Machine-learning estimates, not calculations

TiIr3 (100) covered by CrB4 (101) was studied in ML-predicted r2SCAN+rVV10, where its ideal work of separation equals 5.3 J/m^2. V (111) covered by Ni3P (110) was studied in ML-predicted r2SCAN+rVV10, where its ideal work of separation equals 4.4 J/m^2.